Surrogate-model predictions

[ML-HSE06] hexagonal La2O3 (space group P-3m1), vacancy on the La sublattice in the first coordination shell of W on the La sublattice (remark: shallow levels aren't counted): 0/-1 transition level relative to the CBM (downward) = 2.08 eV
[surrogate HSE06] ferroelectric orthorhombic HfO2, Si_Hf substitution next to Te substituting for O (remark: shallow levels aren't counted): transition level above valence band (+6/+4) = 0.88 eV
[ML-estimated HSE06] In0.5Ga0.5As, with In and Ga in alternate (001) planes (the real alloy is mostly random), Na-on-In substitution next to the Ga interstitial: binding energy when E_F lies at the conduction band's bottom = 1.98 eV
[ML-HSE06] silicon, one As atom in place of a host Si atom immediately neighbouring Ge occupying one Si site: energy released by the reaction As_Si(+1) + Ge_Si(0) → As_Si–Ge_Si(+1) = -0.01 eV
[surrogate r2SCAN] Y3Al5O12, interstitially diffusing Re carrying total charge +2, garnet: migration barrier = 1.47 eV
[surrogate HSE06] 4H-SiC, N_i-Na_i pair: stabilization energy of the pair in N_i(-1) + Na_i(+1) → N_i–Na_i(0) = 1.36 eV
[ML-HSE06] β-Si3N4, Cd on the Si sublattice in the first coordination shell of a single Sr atom replacing Si (remark: shallow levels aren't counted): +1/0 charge-state transition energy above the VBM = 0.45 eV
[estimated HSE06] Ge (space group Fd-3m), I on Ge moving with a neighbouring V_Ge, q = -1, diamond-cubic: migration barrier = 1.4 eV
[ML-r2SCAN] SnO2 (space group P42/mnm), Mo migration by the interstitial mechanism, rutile, charge +4: rate-limiting migration barrier = 1.61 eV
[ML-predicted HSE06] low quartz (SiO2), Ba on Si's site next to interstitial Cu (remark: shallow levels aren't counted): transition level above valence band (0/-1) = 2.95 eV
[surrogate HSE06] rhombohedral LaAlO3, Zr_Al substitutional defect in the first coordination shell of an extra Na atom between lattice sites (remark: shallow levels aren't counted): position of the +2/0 level above the VBM = 5.32 eV
[estimated HSE06] wurtzite AlN, Y in place of one Al atom next to a Na atom at an interstitial site (remark: shallow levels aren't counted): ε(+1/-1) referenced to the valence band edge = 5.27 eV
[surrogate HSE06] rock-salt MgO, extra, interstitial carbon atom beside a missing oxygen atom: binding energy for v_O(+2) + C_i(+2) → v_O–C_i(+4) = -0.07 eV
[surrogate HSE06] In2O3 (space group Ia-3), interstitial W diffusion, bixbyite, charge +2: energy barrier for diffusion (excluding formation) = 1.93 eV
[estimated HSE06] θ-Al2O3, germanium atom occupying an aluminum site next to a vacancy on the aluminum site (remark: shallow levels aren't counted): transition level above valence band (-2/-4) = 6.4 eV
[estimated HSE06] B4 ZnO, Fe on Zn's site next to a vacancy of Zn: binding energy (positive if they attract) (Fe_Zn(+1) + v_Zn(-2) → Fe_Zn–v_Zn(-1)) = 1.18 eV
[ML-HSE06] 2H-WSe2 (space group P63/mmc), Mo on W's site next to Te on Se's site: binding energy at E_F = the conduction band's bottom = -0.1 eV
[ML-estimated r2SCAN] BN, mobile interstitial K carrying total charge +1, hexagonal: energy barrier for diffusion (excluding formation) = 0.3 eV
[ML-estimated HSE06] β-Ga2O3, complex of Li in place of one Ga atom and a Te_O substitution (remark: shallow levels aren't counted): 0/-1 thermodynamic level below the CBM = 1.56 eV
[estimated HSE06] 2H-WS2 (space group P63/mmc), complex of Y in place of one W atom and a Li interstitial: energy lowering upon pairing, Y_W(-2) + Li_i(+1) → Y_W–Li_i(-1) = 1.01 eV
[ML-estimated HSE06] zinc-blende SiGe (space group F-43m), first-neighbour pair formed by a vacancy left by a missing Ge atom and one Al atom in place of a host Ge atom, an ordered alloy: reaction energy gain for Al_Ge(-1) + v_Ge(0) → Al_Ge–v_Ge(-1) = 0.43 eV
[estimated r2SCAN] Co (space group P63/mmc), Br migration by the vacancy mechanism, hcp, on Co's site, paired with a vacancy of Co: activation energy for migration = 0.88 eV
[ML-estimated r2SCAN] fcc Ni, vacancy-assisted N on Ni sites (with V_Ni): energy barrier for diffusion (excluding formation) = 1.23 eV
[surrogate HSE06] zinc-blende ZnTe, +4 state of Zr(i): long-range migration barrier = 1.73 eV
[ML-predicted HSE06] monoclinic ZrO2, vacancy on the Zr site beside Sc in place of one Zr atom: association energy for Sc_Zr(-1) + v_Zr(0) → Sc_Zr–v_Zr(-1) = 0.22 eV
[ML-HSE06] InGaZnO4 (space group P2/m), Ca_Zn-O_Ga complex, an ordered alloy: pair binding energy for a Fermi level at mid-gap = 0.64 eV
[surrogate HSE06] Hf0.5Zr0.5O2 in hafnia's polar orthorhombic form, with Hf and Zr in alternate (001) planes, Cu on Zr's site next to Sr on Hf's site: complex binding energy, Cu_Zr(-1) + Sr_Hf(0) → Cu_Zr–Sr_Hf(-1) = 1.44 eV
[surrogate HSE06] 2H-MoS2 (space group P63/mmc), single As atom replacing S and the C-on-S substitution side by side: neutral complex dissociation energy = 0.88 eV
[ML-estimated HSE06] bixbyite Y2O3, substitutional Ta on the Y site directly beside substitutional Cd on the Y site (remark: shallow levels aren't counted): transition level for +1/0 relative to the VBM = 4.68 eV
[ML-HSE06] zircon-type HfSiO4, Zn on Si's site next to interstitial C (remark: shallow levels aren't counted): 0/-1 thermodynamic level (from VBM) = 4.04 eV
[estimated r2SCAN] GaN (space group P63mc), Sr_Ga–V_Ga pair with charge -4, wurtzite: migration barrier = 2.51 eV
[estimated HSE06] zinc-blende InP, Al on In's site next to P on In's site: equilibrium binding energy at the valence band's top = -0.03 eV